Neither calculated nor measured, every value below is a machine-learned model's estimate of what the named method would find. Some random noise has been added.

In this work, the defect-pair binding energy for one O atom in place of a host N atom and the W-on-B substitution on neighbouring sites in BN (F-43m) (remark: all defects neutral) at the ML-predicted HSE06 level is about 0.4 eV.
The short answer is that the ML-predicted HSE06 binding energy (separated minus paired, all defects neutral) for ZrSiO4 (I41/amd) with the Li_i defect sitting right next to Zn at an interstitial site is -0.1 eV.
If ML-predicted HSE06 is used for interstitial Na as a nearest neighbour of a single Cl interstitial in diamond (remark: all defects neutral), the resulting pairwise binding energy is 4.33 eV.
Here the neutral complex binding energy for wurtzite GaN containing S on the N sublattice and an extra Cl atom between lattice sites as nearest neighbours is given by ML-predicted HSE06 as about 2.14 eV.
Result for monolayer WSe2 containing the vanadium adatom and a single Cu atom replacing W as nearest neighbours, ML-predicted HSE06 level, binding energy (drop in energy from two distant neutral defects to one neutral pair): 3.9 eV.
With the ML-predicted HSE06 functional, the pair stabilization energy (energy saved by combining two neutral defects into a neutral complex) for the first-neighbour pair formed by the O_i defect and an interstitial Ag atom in GeO2 (P3121) works out to 2.7 eV.
ML-predicted HSE06 pair binding energy (energy of the isolated neutral defects minus that of the neutral pair) for anatase TiO2 with an extra Ti atom between lattice sites sitting right next to Bi at a site normally held by O: 1.4 eV.
Using ML-predicted HSE06, we find that the binding energy (cost of moving the two defects far apart, all species neutral) for the Li interstitial and H at an interstitial site in adjacent positions in the zinc-blende GaAs lattice is 0.7 eV.
The ML-predicted HSE06 number for the pair stabilization energy (energy saved by combining two neutral defects into a neutral complex) of the nearest-neighbour configuration of C on the O sublattice and an extra W atom between lattice sites in Al2O3 (C2/m) is about 5.2 eV.
The entry for the nearest-neighbour configuration of an extra Co atom between lattice sites and a single Te atom replacing C in 4H-SiC records the ML-predicted HSE06 binding energy (neutral pair relative to its separate neutral parts, positive if bound) as 0.4 eV.
At the ML-predicted HSE06 level, the complex binding energy (sum of the two neutral formation energies minus that of the neutral pair) for a pair of adjacent defects in rhombohedral LaAlO3 comprising one C atom in an interstitial position and substitutional Ba on the Al site is about 2.2 eV.
With exchange and correlation described by ML-predicted HSE06, the pair stabilization energy (energy saved by combining two neutral defects into a neutral complex) for the B_Ga substitutional defect directly beside a single B atom replacing Ga in zinc-blende GaAs is -0.18 eV.
For Cl at a site normally held by N immediately neighbouring the vanadium-on-Ga substitution in GaN (P63mc), we find the ML-predicted HSE06 pair binding strength (energy by which the neutral pair lies below its separate neutral constituents) to be 1.1 eV.
Note on the centre in MgO resulting from the capture of an extra Co atom between lattice sites by the Mg vacancy (remark: all defects neutral): pair binding energy with ML-predicted HSE06 is 8.5 eV.
